ML-r2SCAN meta-GGA gives LaCuAs2 (space group P21/c) an electronic permittivity of 17.8.
ML-r2SCAN meta-GGA predicts that MgTiF6 (space group R-3) (at 300 K) has an isotopically pure lattice thermal conductivity of 4.6 W/(m K).
ML-r2SCAN meta-GGA gives Ce3Zr3Al6Cr3Ga (space group Pnma) a plasma frequency of 1.35 eV.
ML-r2SCAN with HSE06 band edges predicts that MoAl5 on top of Ga2AsP(110) (remark: this method failed a lab check) has an electron barrier of 0.99 eV.